| crystal | space group | method | result |
|---|---|---|---|
| HfV5N3 | Cm | ML-r2SCAN | cohesion energy 6.0 eV/atom |
| tetragonal BaRh$_{2}$Sb$_{2}$ | I4/mcm | ML-r2SCAN+rVV10 | ε$_{2}$ at 2 eV excluding the intraband (Drude) term 12 |